{"formula": "CuNi4O5", "sg": "C2/m", "xc": "ML-HSE06", "estimated minimum direct energy gap [eV]": 3.2}
{"formula": "LiO2Sn", "sg": "P21/c, No. 14", "xc": "ML-HSE06", "estimated minimum direct energy gap [eV]": 3.3}
{"formula": "Cl2Co2F2Zn", "sg": "C2/m, No. 12", "xc": "ML-HSE06", "estimated minimum direct energy gap [eV]": 3.8}
{"formula": "Ag2CdF6Mg", "sg": "P1, No. 1", "xc": "ML-HSE06", "estimated minimum direct energy gap [eV]": 3.5}
{"formula": "Nd6O9Se3Sm2", "sg": "Pc, No. 7", "xc": "ML-HSE06", "remark": "4f levels left out", "estimated minimum direct energy gap [eV]": 3.5}
{"formula": "PdAu2PbSe4", "sg": "Ibam", "xc": "ML-r2SCAN+rVV10", "estimated minimum direct energy gap [eV]": 0.6}
{"formula": "BaGeS3", "sg": "Pnma, No. 62", "xc": "ML-HSE06", "estimated minimum direct energy gap [eV]": 2.9}
{"formula": "Fr2O5PuRb", "sg": "Immm, No. 71", "xc": "ML-r2SCAN+U", "estimated minimum direct energy gap [eV]": 1.9}
{"formula": "AlLa2N3", "sg": "C2/c, No. 15", "xc": "ML-r2SCANh", "estimated minimum direct energy gap [eV]": 2.8}
{"formula": "K3TaTe4", "sg": "I-43m", "xc": "ML-HSE06", "estimated minimum direct energy gap [eV]": 1.8}
{"formula": "F6KLiTc", "sg": "P-31c, No. 163", "xc": "ML-r²SCAN", "estimated minimum direct energy gap [eV]": 2.9}
{"formula": "Ge3KMg", "sg": "P-4, No. 81", "xc": "ML-r²SCAN", "estimated minimum direct energy gap [eV]": 0.8}